Learned estimates of DFT results for possibly hypothetical materials

Within ML-r²SCAN+rVV10, bilayer Mg₂Ga₂Se₅ (remark: this method failed a lab check) is found to have an interlayer separation energy of 0.250 J/m².
Within ML-r²SCAN with HSE06 band edges, the VH₂/SiGe(100) contact (remark: this method failed a lab check) is found to have a Schottky barrier Φn of 0.62 eV.
Within ML-DFT (r2SCAN), the (Al_Rh + Rh_Al) defect complex in Rh₄Al (P2₁3, #198) (charge: 0) is found to have a site-exchange energy for two neighboring atoms of 0.84 eV.
Within ML-DFT (r2SCAN), SiTaYON glass (21.2 at.% Si, 9.8 at.% Ta, 1.6 at.% Y, 63.3 at.% O and 4 at.% N) (remark: a learned potential made the glass) is found to have a per-atom formation energy of -2.82 eV per atom.
Te-Se-Sn glass (31 at.% Se and 4 at.% Sn, balance Te) was studied in ML-r²SCAN+rVV10 (remark: a learned potential made the glass), where its elastic modulus equals 18.2 GPa.
Within ML-DFT (r2SCAN), Mg₂Be₉HgS₁₂ (Pnnm, #58) (temperature: 300) is found to have a direction-averaged phonon thermal conductivity of the isotopically pure crystal at room temperature from the Boltzmann transport equation with r2SCAN of 6.5 W/(m·K).
Within ML-r²SCAN, quasi-harmonic to first order, V₂OF₅ (P1, #1) is found to have a mean linear thermal expansion coefficient at room temperature from r2SCAN of 17.5 10⁻⁶/K.
Within ML-r²SCAN+rVV10 with HSE06 band edges, a NiAl(110) (Pm3̄m) contact on MgAl₂O₄(110) (Fd3̄m) (remark: this method failed a lab check) is found to have a Schottky barrier Φn of 3.15 eV.
LuSiMoS₄O₂ (C2, #5) was studied in ML-hybrid DFT (HSE06), where its estimated band gap Eg equals 1.78 eV.
Sr(101̄1) (P6₃/mmc) on top of RuAl₃(001) (P4₂/mnm) was studied in ML-r²SCAN+rVV10 (remark: this method failed a lab check), where its work of interfacial separation equals 1.92 J/m².
Within ML-r²SCAN, quasi-harmonic to first order, Er2Co21Ge14 (Amm2) is found to have a mean linear thermal expansion coefficient at room temperature from r2SCAN of 11.9 10⁻⁶/K.
silicon zirconium oxide glass (Si₀.₆₆Zr₀.₃₄O₂) was studied in ML-r²SCAN with HSE06's shift (remark: a learned potential made the glass; this method failed a lab check), where its estimated Tauc gap equals 5.81 eV.
Within ML-r²SCAN+rVV10, Sc(0001) on NaCl(001) (rock salt type) (remark: this method failed a lab check) is found to have a work of separation (WoS) of 0.45 J/m².
the GaN(110) (F4̄3m)/BaTiO₃(100) (P4mm) heterojunction was studied in ML-r²SCAN+rVV10 with HSE06 band edges, where its valence band lineup (GaN measured from BaTiO₃) equals 1.05 eV.
Within ML-r²SCAN+rVV10 with HSE06 band edges, I41md NbAs(001) on P-6m2 GaSe(0001) (remark: this method failed a lab check) is found to have a Schottky barrier Φn of 0.96 eV.
amorphous Sb25Ge37Ta18Te20 was studied in ML-r²SCAN+rVV10 (remark: a learned potential made the glass), where its mass density equals 7.03 g/cm3.
LaMn₂AsN₂ (P2₁/m, #11) was studied in ML-r²SCAN, from the Fermi surface, where its ⟨ωp⟩ equals 1.11 eV.
Sm₂Y₂Nb₂CrMoN₈ (R3, #146) was studied in ML-DFT (r2SCAN), where its enthalpy of formation equals -1.38 eV per atom.
Th₄Pd₂Ge (I4̄2d, #122) was studied in ML-DFT (r2SCAN), where its plasma energy equals 1.96 eV.
amorphous Cd0.9Ga0.1O1.05 on 4H-SiC was studied in ML-r²SCAN with hybrid band edges (remark: a learned potential made the glass; this method failed a lab check), where its electron tunneling barrier equals -1.85 eV.
Within ML-DFT (r2SCAN), KBa2AlO4 (Pnma) (at 300 K) is found to have an isotope-pure lattice thermal conductivity (LTC) of 1.30 W/(m·K).
Te-Ge-Se glass (25 at.% Ge and 12 at.% Se, balance Te) was studied in ML-r²SCAN+D3 (remark: a learned potential made the glass), where its estimated band gap (tail states excluded) equals 1.01 eV.
Zr₂Sc₄VW₂ (Fd3̄m, #227) was studied in ML-DFT (r2SCAN), where its mean linear CTE at room temperature equals 7.9 10⁻⁶/K.
Hf-B glass (34 at.% B, balance Hf) was studied in ML-DFT (r2SCAN) (remark: a learned potential made the glass), where its energy of formation ΔEf equals -0.26 eV per atom.